Estimated by a model fitted to DFT

{"compound": "c-In2O3", "system": "substitutional N on the O site immediately neighbouring one Sr atom in place of a host In atom", "method": "ML-HSE06", "remark": "shallow levels aren't counted", "+1/-1 level, VBM-referenced [eV]": 2.22}
{"compound": "hexagonal La2O3", "space_group": "P-3m1", "system": "Ga_La substitution paired with Y replacing a La atom", "method": "ML-estimated HSE06", "remark": "shallow levels aren't counted", "location of ε(+1/0) above the valence band edge [eV]": 0.54}
{"compound": "hexagonal BN", "system": "nearest-neighbour configuration of Sb on the B sublattice and a single Fe interstitial", "method": "surrogate HSE06", "remark": "shallow levels aren't counted", "ε(+2/+1) above the valence band maximum [eV]": 1.51}
{"compound": "zircon, ZrSiO4", "system": "titanium in place of one zirconium atom next to a silicon vacancy", "method": "ML-predicted HSE06", "remark": "shallow levels aren't counted", "thermodynamic -4/-5 level above the valence band [eV]": 5.57}
{"compound": "zinc-blende GaAs", "system": "Si substituting for As directly beside a single Ni interstitial", "method": "estimated HSE06", "remark": "shallow levels aren't counted", "ε(+1/0) above the valence band maximum [eV]": 0.38}
{"compound": "4H-SiC", "system": "single Co atom replacing Si paired with substitutional Si on the C site at nearest-neighbour distance", "method": "ML-estimated HSE06", "remark": "shallow levels aren't counted", "location of ε(-1/-2) above the valence band edge [eV]": 2.47}
{"compound": "zinc-blende ZnSe", "space_group": "F-43m", "system": "substitutional Li on the Zn site directly beside Re substituting for Zn", "method": "ML-estimated HSE06", "remark": "shallow levels aren't counted", "transition level above valence band (0/-1) [eV]": 2.08}
{"compound": "CuAu-I ordered InGaAs2", "space_group": "P-4m2", "system": "I_As-Ta_In pair, an ordered alloy", "method": "ML-HSE06", "remark": "shallow levels aren't counted", "transition level above valence band (+2/+1) [eV]": 0.62}
{"compound": "diamond", "system": "Se-on-C substitution as a nearest neighbour of Be substituting for C", "method": "estimated HSE06", "remark": "shallow levels aren't counted", "transition level above valence band (0/-1) [eV]": 4.44}
{"compound": "HfO2", "space_group": "Pca21", "system": "Ni_Hf-Na_i pair", "method": "estimated HSE06", "remark": "shallow levels aren't counted", "thermodynamic 0/-1 level above the valence band [eV]": 1.42}
{"compound": "zinc-blende AlAs", "space_group": "F-43m", "system": "nearest-neighbour configuration of Hf on the Al sublattice and a single Co interstitial", "method": "surrogate HSE06", "remark": "shallow levels aren't counted", "+1/0 level, VBM-referenced [eV]": 1.74}
{"compound": "wurtzite AlN", "space_group": "P63mc", "system": "Mn at a site normally held by Al in the first coordination shell of Fe at a site normally held by Al", "method": "ML-HSE06", "remark": "shallow levels aren't counted", "location of ε(+1/0) above the valence band edge [eV]": 1.31}
{"compound": "2H-WS2", "system": "complex of As in place of one S atom and P substituting for S", "method": "surrogate HSE06", "remark": "shallow levels aren't counted", "ε(-1/-2) − E_V [eV]": 0.71}
{"compound": "α-Al2O3", "space_group": "R-3c", "system": "Cl occupying one O site as a nearest neighbour of Fe at a site normally held by Al", "method": "ML-estimated HSE06", "remark": "shallow levels aren't counted", "thermodynamic 0/-1 level above the valence band [eV]": 6.84}
{"compound": "wurtzite GaN", "system": "Na in place of one Ga atom next to a V_N vacancy", "method": "ML-estimated HSE06", "remark": "shallow levels aren't counted", "position of the +1/-1 level above the VBM [eV]": 1.31}
{"compound": "monoclinic ZrO2", "system": "Ca on Zr's site next to Ni on Zr's site", "method": "ML-predicted HSE06", "remark": "shallow levels aren't counted", "location of ε(-2/-3) above the valence band edge [eV]": 2.11}
{"compound": "rock-salt MgO", "system": "nearest-neighbour pair of In at a site normally held by Mg and the Co_i defect", "method": "ML-HSE06", "remark": "shallow levels aren't counted", "location of ε(+4/+3) above the valence band edge [eV]": 0.49}
{"compound": "beta-Ga2O3", "system": "nearest-neighbor pair of substitutional P on the O sublattice and B replacing a Ga atom", "method": "estimated HSE06", "remark": "shallow levels aren't counted", "+1/0 level relative to the VBM [eV]": 2.73}
{"compound": "HfZrO4", "space_group": "Pc", "system": "W-on-Zr substitution immediately neighbouring the Hf monovacancy, an ordered alloy", "method": "ML-HSE06", "remark": "shallow levels aren't counted", "(+2/+1) level measured from the valence band maximum [eV]": 1}
{"compound": "beta-Si3N4", "system": "substitutional C on the Si site directly beside Ga at a site normally held by Si", "method": "ML-HSE06", "remark": "shallow levels aren't counted", "transition level above valence band (-1/-3) [eV]": 4.68}
{"compound": "zinc-blende ZnTe", "system": "Ag_Zn-H_i pair", "method": "ML-estimated HSE06", "remark": "shallow levels aren't counted", "0/-2 level relative to the VBM [eV]": 1.64}
{"compound": "InGaZnO4", "space_group": "P2/m", "system": "nearest-neighbor pair of Sr replacing an In atom and Si at an In site, an ordered alloy", "method": "ML-HSE06", "remark": "shallow levels aren't counted", "transition level above valence band (+2/+1) [eV]": 0.06}
{"compound": "zinc-blende ZnS", "system": "As_S-C_i complex", "method": "surrogate HSE06", "remark": "shallow levels aren't counted", "E(-1/-2) − E_VBM [eV]": 3.27}
{"compound": "cubic Y2O3", "system": "Na interstitial beside interstitial Na", "method": "estimated HSE06", "remark": "shallow levels aren't counted", "(+2/0) level measured from the valence band maximum [eV]": 5.09}